Estimated by a model fitted to DFT

P6/mmm CoSn(20-21) on P-421m AgYTe2(001) was studied in ML-estimated r2SCAN+rVV10 (remark: this method failed a lab check: work of separation), where its work of separation W_sep equals 0.98 J m-2. Within ML-estimated r2SCAN+rVV10, an orthorhombic Cu₃Ge(001)/tetragonal Ir₃Si(001) junction is found to have a work of separation W_sep of 3.95 J m-2. an orthorhombic Ir₃Si₄(100)/mullite-type Bi₂Al₄O₉(010) junction was studied in ML-estimated r2SCAN+rVV10 (remark: this method failed a lab check: work of separation), where its work of separation W_sep equals 1.08 J m-2. Within ML-estimated r2SCAN+rVV10, an orthorhombic RuSb₂(101)/orthorhombic BaCl₂(100) junction is found to have a work of separation W_sep of 0.5 J m-2. a L12 HfIr₃(100)/bcc V(110) junction was studied in ML-estimated r2SCAN+rVV10, where its work of separation W_sep equals 6.58 J m-2. a Pb(111)/In₂O₃(110) (bixbyite structure) stack was studied in ML-estimated r2SCAN+rVV10 (remark: this method failed a lab check: a work of adhesion's change between two substrates), where its work of separation W_sep equals 1.08 J m-2. P63/mmc Cd(10-11) on P6/mmm YB2(10-11) was studied in ML-estimated r2SCAN+rVV10, where its work of separation W_sep equals 1.91 J m-2. Within ML-estimated r2SCAN+rVV10, a cubic LaS(100)/tetragonal FePd(101) junction is found to have a work of separation W_sep of 1.97 J m-2. Within ML-estimated r2SCAN+rVV10, a cubic Rb₂SnCl₆(100)/tetragonal CaO₂(001) junction is found to have a work of separation W_sep of 0.21 J m-2. Within ML-estimated r2SCAN+rVV10, a fcc Cu(111)/monoclinic In₆S₇(001) junction (remark: this method failed a lab check: work of separation) is found to have a work of separation W_sep of 1.36 J m-2. Within ML-estimated r2SCAN+rVV10, a tetragonal CuAu(001)/trigonal Ta₂C(011̄1) junction is found to have a work of separation W_sep of 3.75 J m-2. a tetragonal PrSF(001)/trigonal CaMg₂Sb₂(0001) junction was studied in ML-estimated r2SCAN+rVV10, where its work of separation W_sep equals 0.71 J m-2. Within ML-estimated r2SCAN+rVV10, a hexagonal Tc(0001)/β-ZrMo₂O₈(111̄) junction (remark: this method failed a lab check: work of separation) is found to have a work of separation W_sep of 2.01 J m-2. Within ML-estimated r2SCAN+rVV10, R-3c Ga2O3(10-11) on R-3m BaTiF6(01-12) is found to have a work of separation W_sep of 0.72 J m-2. Within ML-estimated r2SCAN+rVV10, a trigonal Ta₂C(011̄1)/cubic NiAl(110) junction is found to have a work of separation W_sep of 3.32 J m-2. I4/mcm Ta2B(101) on P213 RuGe(110) was studied in ML-estimated r2SCAN+rVV10 (remark: this method failed a lab check: work of separation), where its work of separation W_sep equals 4.61 J m-2. Within ML-estimated r2SCAN+rVV10, a Ru(0001)/NiSi(111) (MnP structure) stack (remark: this method has passed no lab check, and failed one on pairs that react) is found to have a work of separation W_sep of 4.68 J m-2. Within ML-estimated r2SCAN+rVV10, Fm-3m SrS(100) on P-42m AgIn5Se8(001) is found to have a work of separation W_sep of 0.54 J m-2. Within ML-estimated r2SCAN+rVV10, an orthorhombic YGe₃(010)/cubic KTaO₃(110) junction (remark: this method failed a lab check: work of separation) is found to have a work of separation W_sep of 1.71 J m-2. Within ML-estimated r2SCAN+rVV10, a cubic SrO(100)/rhombohedral LaAlO₃(101̄4) junction is found to have a work of separation W_sep of 0.92 J m-2. a cubic PbS(110)/orthorhombic InVO₄(011) junction was studied in ML-estimated r2SCAN+rVV10, where its work of separation W_sep equals 0.54 J m-2. a tetragonal MoO₂(100)/monazite NdPO₄(001) junction was studied in ML-estimated r2SCAN+rVV10 (remark: this method failed a lab check: work of separation), where its work of separation W_sep equals 0.53 J m-2. a rhombohedral Pd₂₀Te₇(112̄0)/rhombohedral Ni₃S₂(213̄1) junction was studied in ML-estimated r2SCAN+rVV10, where its work of separation W_sep equals 1.44 J m-2. Within ML-estimated r2SCAN+rVV10, a rutile RuO₂(110)/β-ThCl₄(001) junction (remark: this method failed a lab check: work of separation) is found to have a work of separation W_sep of 1.05 J m-2. a trigonal Sb₂Te(0001)/C15 MgCu₂(111) junction was studied in ML-estimated r2SCAN+rVV10, where its work of separation W_sep equals 1.31 J m-2. Within ML-estimated r2SCAN+rVV10, a L12 CuAu₃(110)/hexagonal YGa₂(101̄1) junction is found to have a work of separation W_sep of 2.7 J m-2. a SiC(100) [F4̄3m]/tetragonal Ba₂SnO₄(001) junction was studied in ML-estimated r2SCAN+rVV10, where its work of separation W_sep equals 2.22 J m-2. Within ML-estimated r2SCAN+rVV10, P6/mmm BaAg5(10-10) on P42/mnm MgF2(100) (remark: this method failed a lab check: work of separation) is found to have a work of separation W_sep of 0.61 J m-2. a cubic TiIr₃(111)/α-Pa(101) junction was studied in ML-estimated r2SCAN+rVV10, where its work of separation W_sep equals 5.23 J m-2. C2/m Nb2Se(100) on Pm-3m SrMg(110) was studied in ML-estimated r2SCAN+rVV10, where its work of separation W_sep equals 1.37 J m-2. a cubic YH₂(111)/trigonal SrMg₂Sb₂(0001) junction was studied in ML-estimated r2SCAN+rVV10 (remark: this method failed a lab check: work of separation), where its work of separation W_sep equals 0.85 J m-2. Within ML-estimated r2SCAN+rVV10, a tetragonal Sn(110)/monoclinic Nb₆C₅(111̄) junction is found to have a work of separation W_sep of 2.6 J m-2.